These calculated values have been blurred a little, so none is exact

sphalerite-type CdTe, Ag_Cd substitutional defect and As at a site normally held by Te side by side by approximate HSE06 -> energy lowering upon pairing, Ag_Cd(0) + As_Te(-1) → Ag_Cd–As_Te(-1) 0.78 eV
rock-salt MgO, nearest-neighbour configuration of Sc substituting for Mg and F occupying one O site by approximate HSE06 -> binding energy for all-neutral constituents -0.01 eV
beta-Si3N4 [P63/m], complex of an extra O atom between lattice sites and substitutional O on the N site at nearest-neighbour separation by approximate HSE06 -> Fermi-level-dependent binding energy at the valence band's top -0.64 eV
CaF2 [Fm-3m], lanthanum migration by the interstitial mechanism, fluorite-type, charge +3 by approximate r2SCAN -> migration barrier (in all three dimensions) 3.04 eV
α-Al2O3, Si_Al-Zn_Al pair by approximate HSE06 -> charge-conserving binding energy for Si_Al(+1) + Zn_Al(0) → Si_Al–Zn_Al(+1) 0.22 eV
zinc-blende InP, Na(i)(+1) by approximate HSE06 -> diffusion barrier (in all three dimensions) 1.01 eV
wurtzite GaN [P63mc], H at an interstitial site and the C-on-N substitution side by side by approximate HSE06 -> binding energy of the neutral pair 3.44 eV
α-BeO, vacant O site beside an O vacancy by approximate HSE06 -> position of the +1/0 level above the VBM 4.55 eV
low quartz (SiO2), complex of substitutional Sn on the Si site and one S atom in place of a host O atom at nearest-neighbour separation by approximate HSE06 (remark: S_O–Sn_Si(+3) may not be converged; S_O(+2) may not be converged; the host may rearrange around S_O(+2)) -> binding energy (positive if they attract) (S_O(+2) + Sn_Si(0) + h⁺ → S_O–Sn_Si(+3)) 2.8 eV
SnO2, 0 state of He(i), rutile by approximate HSE06 -> kinetic barrier to long-range diffusion (along [0 0 1]) 0.78 eV
HfSiO4 [I41/amd], migration of interstitial Mn, zircon-type, charge 0, unpaired electrons: 3 by approximate HSE06 -> migration enthalpy (along [0 0 1]) 0.22 eV
bixbyite In2O3, vacant indium site by approximate HSE06 (remark: v_In(+2) can rearrange into a lower defect; the host may rearrange around v_In(+2); the host may rearrange around v_In(+1)) -> thermodynamic charge transition level (+2/+1) from the valence band 0.19 eV